# Surrogate-model predictions for known or invented materials (not first-principles results)

| Formula | Space group | Functional | Estimated SOC-corrected minimum direct gap [eV] |
|---|---|---|---|
| Cd2MgO6W | No. 87 | ML-r2SCAN | 3.02 |
| Ruddlesden-Popper Nb2O7Rb2Sr | - | ML-HSE06 | 3.52 |
| Ca3Sb2 | P-3m1 | ML-GW (G0W0@r2SCAN) | 2.27 |
| Cs4HfLi14RhSb7 | No. 15 | ML-r2SCAN | 0.71 |
| Br6NaTl5 | No. 12 | ML-r2SCAN+rVV10 | 2.40 |
| ordered Ba0.5Ca0.5S | No. 166 | ML-HSE06 | 3.47 |
| Ba2Bi2Ca2Na8Te5 | No. 44 | ML-HSE06 | 1.32 |
| In2O6W | No. 136 | ML-GW (G0W0@r2SCAN) | 3.31 |
| AcLaNa2SnTe5 | No. 199 | ML-r2SCAN+rVV10 | 1.58 |
| Br2CsI2Sb | No. 15 | ML-r2SCAN+rVV10 | 1.96 |
| Br6Cs5Rb | No. 12 | ML-HSE06 | 5.40 |
| Ba3S4Sb2Te2 | No. 166 | ML-HSE06 | 0.84 |
| Hf2TeO6 | I4/mmm | ML-HSE06 | 3.23 |
| Ba2Br2CdI4 | No. 139 | ML-r2SCAN+rVV10 | 2.13 |
| F4H3K | No. 167 | ML-HSE06 | 9.07 |
| Ba2F3H | No. 224 | ML-r2SCAN | 4.80 |
| GeO5Ra3 | No. 36 | ML-r2SCAN+rVV10 | 2.82 |
| CdCsRbSn | No. 11 | ML-r2SCAN | 0.58 |
| AlBeO4V | No. 91 | ML-HSE06 | 3.21 |
| Sb16Te9Se9S6 | P-1 | ML-HSE06 | 0.92 |
| Sr3MgTa2O9 | Cc | ML-r2SCAN | 3.94 |
| Ca6Se5 | No. 12 | ML-HSE06 | 1.06 |
| Al4Cu3SbSe6 | No. 146 | ML-r2SCAN+rVV10 | 1.36 |
| VMo2Te6 | P3m1 | ML-HSE06 | 0.69 |